Estimated by a model fitted to DFT

At the estimated r²SCAN+rVV10 level, cubic Laves phase PrPt₂(100) covered by cubic LaSn₃(100) shows an ideal work of separation of 2.57 J m-2.
According to estimated r²SCAN+rVV10, tetragonal K₂HgO₂(001) covered by bcc Na(100) (remark: this method failed a lab check: work of separation) has an ideal work of separation of 0.44 J m-2.
At the estimated r²SCAN+rVV10 level, chalcopyrite AgInTe₂(110) covered by cubic YB₁₂(110) (remark: this method failed a lab check: work of separation) shows an ideal work of separation of 1.45 J m-2.
According to estimated r²SCAN+rVV10, rhombohedral Ba₂NF(101̄4) covered by zinc-blende BeTe(100) has an ideal work of separation of 1.66 J m-2.
According to estimated r²SCAN+rVV10, tetragonal Sr₂Nb₅O₉(001) covered by tetragonal Fe₂B(101) has an ideal work of separation of 2.03 J m-2.
According to estimated r²SCAN+rVV10, R-3m Bi(0001) on R-3m CsICl2(12-32) (remark: this method failed a lab check: work of separation) has an ideal work of separation of 0.24 J m-2.
At the estimated r²SCAN+rVV10 level, rhombohedral Ni₃S₂(011̄2) covered by cubic PtAl(110) shows an ideal work of separation of 2.72 J m-2.
According to estimated r²SCAN+rVV10, γ′-Cu₃Al(100) covered by cubic YIr₂(111) has an ideal work of separation of 3.42 J m-2.
At the estimated r²SCAN+rVV10 level, cubic In₂O₃(100) covered by PbFCl-type BaHCl(001) shows an ideal work of separation of 0.86 J m-2.
According to estimated r²SCAN+rVV10, chalcopyrite CuAlTe₂(110) covered by rhombohedral GeTe(112̄0) has an ideal work of separation of 0.74 J m-2.
According to estimated r²SCAN+rVV10, CrB-type TaB(001) covered by orthorhombic Zr₃AlN(010) has an ideal work of separation of 5.34 J m-2.
At the estimated r²SCAN+rVV10 level, cubic FeNi₃(111) covered by tetragonal Sn(110) shows an ideal work of separation of 2.65 J m-2.
At the estimated r²SCAN+rVV10 level, trigonal CaI₂(0001) covered by trigonal Mg₄Ta₂O₉(0001) shows an ideal work of separation of 0.27 J m-2.
At the estimated r²SCAN+rVV10 level, R-3 Y6WO12(01-12) on I41/amd YVO4(110) shows an ideal work of separation of 1.68 J m-2.
According to estimated r²SCAN+rVV10, monoclinic Bi₂O₃(101̄) covered by fluorite-type NiSi₂(110) (remark: this method failed a lab check: work of separation) has an ideal work of separation of 0.61 J m-2.
According to estimated r²SCAN+rVV10, the WC-terminated W₂C(110) (ζ-Fe2N structure)/La(111) interface (remark: this method has passed no lab check, and failed one on pairs that react) has an ideal work of separation of 3.61 J m-2.
At the estimated r²SCAN+rVV10 level, P63/mmc NbSe2(0001) on Cmcm HfTe5(010) shows an ideal work of separation of 0.23 J m-2.
According to estimated r²SCAN+rVV10, the Ta₂Si(101) (CuAl2 structure)/Ti(0001) interface (remark: this method has passed no lab check, and failed one on pairs that react) has an ideal work of separation of 4.81 J m-2.
According to estimated r²SCAN+rVV10, δ-ZnCl₂(110) covered by cubic LaB₆(111) (remark: this method failed a lab check: work of separation) has an ideal work of separation of 0.73 J m-2.
According to estimated r²SCAN+rVV10, Pm-3m TaIr3(100) on I-43d Bi4Ge3O12(100) (remark: this method failed a lab check: work of separation) has an ideal work of separation of 1.99 J m-2.
According to estimated r²SCAN+rVV10, C15 YRh₂(110) covered by tetragonal WSi₂(101) has an ideal work of separation of 4.09 J m-2.
According to estimated r²SCAN+rVV10, cubic ZrB₁₂(100) covered by cubic TmMg(100) has an ideal work of separation of 4.17 J m-2.
According to estimated r²SCAN+rVV10, cubic AcH₂(111) covered by orthorhombic Ru₂Si(001) has an ideal work of separation of 2.45 J m-2.
At the estimated r²SCAN+rVV10 level, Cmc21 HfGeTe4(010) on I-42d ZnSnP2(110) shows an ideal work of separation of 0.38 J m-2.